Machine-learning estimates, not calculations

{"formula": "Al (001) on a rutile-type SnO2 (100) substrate", "xc": "surrogate r2SCAN+rVV10", "remark": "this method failed a lab check: a work of adhesion's change between two substrates", "W_sep [J/m2]": 2.7}